formula  symmetry  system  theory  remark  (0/1-) thermodynamic transition level above the valence band edge [eV]
RhAuAg$_{2}$S$_{4}$  Pbam  Al$_{\mathrm{Ag}}$  ML-HSE06  further charges may be stable  1.32